Estimates, from a fitted model

# ML-estimated refractive index
Sr7B2C2Br4N8 = 1.85
Rb2HCI2Cl3 = 1.75
Ba3Bi2H12Cl6O9 = 1.77
ZnAg₂I₄ = 2.12
Sr₃La₂Si₃O₁₂ = 1.79
SrPr₂Y₂O₇ [P4₂/mnm, tetragonal] = 2.02
Ni₀.₆Zn₀.₄O = 2.20
RePH₄O₄ = 1.68
Pb₀.₅Sn₀.₅I₄ = 2.65
Ba₂Ta₂O₇ = 2.07
VAg₃F₆ = 1.71
Rb₂GeCl₆ = 1.67
HgPt₂S₃ = 3.56
Fe0.735Pb0.315Mn0.01Ge0.96H6O6 = 1.72
CaFe(GeO₃)₂ = 1.86
Co₂H₈S₃N₂O₁₂ = 1.63
ZrPbSe3 = 3.56
RuSeO [R3m, rhombohedral] = 3.57
BaCF₃ = 1.47
Nd₂Be₂PbO₇ = 2.07
KCr(GeO₃)₂ = 1.82
Na₃NiC₂ClO₆ = 1.57
K4.95Na0.05Bi3H14 = 2.29
YbSbSe3 = 3.47